{"formula": "ZrS", "sg": "Fm-3m, No. 225", "case": "(110) face", "xc": "ML-r2SCAN", "WF [eV]": 3.2}